Surrogate-model predictions for known or invented materials.

ML-r²SCAN run on triclinic Ca6SnPbO8 (P-1) finished: ε_elec from r2SCAN = 4.83
ML-r²SCAN run on orthorhombic ScGa2N3 (Pmn21) finished: ion-clamped dielectric constant = 5.98